# Predictions of a model fitted to DFT for possibly hypothetical materials

Q: What does ML-DFT (r2SCAN) give for Ag1 F7 Sb1 (Imma)?
A: The Debye temperature (Θ_D) is 180 K.

Q: What does ML-DFT (r2SCAN) give for fluor-topaz (Al2SiO4F2)?
A: The ⟨ω_ph⟩ is 501 cm-1.

Q: What does ML-r2SCAN+rVV10 give for the (010) surface plane of I10 Ir1 Y6 (P-1)?
A: The estimated E_g(surface) is 0.18 eV.

Task: estimate the ML-r2SCAN+rVV10 result for B2 H6 Ra1 (R3m).
Answer: hole DOS mass m_dh 2.62 mₑ

Task: estimate the ML-DFT (r2SCAN) result for B4 Ga3 La1 O12 (R32).
Answer: thin-film piezo coefficient e31f (max.) 1.75 C/m2

Task: estimate the ML-r2SCAN+rVV10 result for a NaF(100)/ZnGa2Te4(100) stack.
Answer: interface dipole potential -0.01 eV

Q: What does ML-DFT (r2SCAN) give for the (001) surface plane of Al2 O1 Zn1 (P4/mmm)?
A: The mean in-plane tensile surface stress is 1.15 N/m.

Task: estimate the ML-DFT (r2SCAN) result for Co8 La3 Sc1 (R3m).
Answer: bare conduction-electron plasma energy E_p 2.33 eV